Neural-network predictions for possibly hypothetical materials (not calculations).

Calculations on a TiAl(101) coating on PbF$_{2}$(110) with ML-r2SCAN+rVV10 (remark: this method failed a lab check) yield a work of separation W$_{sep}$ of 1.5 J m-2. With ML-r2SCAN+rVV10, we obtain for melt-quenched amorphous Zn$_{0.63}$Si$_{0.37}$O$_{1.37}$ (remark: a learned potential made the glass) a formation energy relative to the pure elements of -2.2 eV/atom.